Estimates, from a fitted model

# ML-estimated thermal conductivity k [W m⁻¹ K⁻¹]; ML-estimated enthalpy of formation [eV per atom]; ML-estimated atomic volume [Å³ per atom]; ML-estimated shear modulus [GPa]
Sb0.85N0.15: 1.79 0.11 27.0 24.3
Bi2BeSe4: 0.78 -0.46 25.7 17.3
TlPS2: 1.13 -0.33 25.1 9.4
Ca4MoO6: 3.52 -2.96 12.89 59
MnZnSb: 6.8 -0.18 19.91 24.9
TbVZn9Pt6O25: 3.13 -1.46 11.29 55
CuBiS1.9Se0.1: 0.50 -0.35 21.8 24.1
GaCoInSe4: 2.07 -0.60 24.8 20.8
AlO (I4/mcm): 18.0 -2.82 11.93 70
EuGd2BeS5: 1.30 -2.10 21.0 36.7
LiTiSb: 3.28 -0.60 18.16 37.3
WMnO3: 5.9 -2.07 11.27 67
Rb5GeAs3: 0.72 -0.52 35.2 7.9
RuMnO4: 8.8 -1.46 10.12 92
Nb2SbS4: 2.66 -0.97 20.0 43.2
AgCaCl3: 0.69 -1.91 24.6 11.1
CaZn2Bi2: 2.09 -0.40 27.2 17.6
Ca6EuIn2As8Co2: 1.19 -0.98 23.3 31.5
Si3P4Ru: 11.8 -0.46 16.55 83
FeAg2GeO4: 1.44 -1.19 13.57 21.1
LiCaF3: 3.76 -3.82 11.06 44.1
Li2YbYF8: 2.94 -3.99 11.90 38.8
SbAuO2: 2.92 -0.84 16.38 21.5
Na2InNiF7: 1.91 -2.69 13.07 26.3